Estimated by a model fitted to DFT

monoclinic HfO2, Ba substitutional on Hf next to a missing Hf atom | ML-predicted HSE06 | binding energy (positive if they attract) (Ba_Hf(-2) + v_Hf(0) → Ba_Hf–v_Hf(-2)): 2.23 eV
3C-SiC [F-43m, No. 216], Sb substitutional on Si next to Cu in an interstitial position | estimated HSE06 | binding energy (positive if they attract) (Sb_Si(+1) + Cu_i(-1) → Sb_Si–Cu_i(0)): 0.65 eV
beta-Ga2O3, missing O atom next to Li in an interstitial position | ML-HSE06 | binding energy (positive if they attract) (Fermi level at mid-gap): -0.56 eV
ZnTe, missing Zn atom next to vanadium in an interstitial position | ML-predicted HSE06 | binding energy (positive if they attract) (Fermi level at the valence band's top): 1.22 eV
wurtzite GaN [P63mc], Cl on N's site next to Si on N's site | estimated HSE06 | binding energy (positive if they attract) (between neutral defects): 2.4 eV
AlN, Hf substitutional on Al next to a Nb substitutional on Al | estimated HSE06 | binding energy (positive if they attract) (between neutral defects): 1.15 eV
ordered Hf0.5Zr0.5O2 [Pc, No. 7], Fe substitutional on Zr next to a Na substitutional on Zr, ordered alloy structure | surrogate HSE06 | binding energy (positive if they attract) (between neutral defects): 0.71 eV
2H-MoS2, N substitutional on S next to a Sr substitutional on Mo | ML-predicted HSE06 | binding energy (positive if they attract) (N_S(0) + Sr_Mo(0) → N_S–Sr_Mo(0)): 0.94 eV
sinoite (Si2N2O), Nb substitutional on Si next to a S substitutional on O | surrogate HSE06 | binding energy (positive if they attract) (between neutral defects): 0.61 eV
tetragonal SrTiO3 [I4/mcm, No. 140], Fe substitutional on Ti next to a Li substitutional on Sr | ML-predicted HSE06 | binding energy (positive if they attract) (Fe_Ti(+1) + Li_Sr(0) + h⁺ → Fe_Ti–Li_Sr(+2)): 0.4 eV
alpha-quartz SiO2, Fe substitutional on Si next to a Mg substitutional on Si | surrogate HSE06 | binding energy (positive if they attract) (Fe_Si(-1) + Mg_Si(-1) → Fe_Si–Mg_Si(-2)): 0.13 eV
Si, substitutional In dopant next to a substitutional Mg dopant | ML-predicted HSE06 | binding energy (positive if they attract) (between neutral defects): 1.65 eV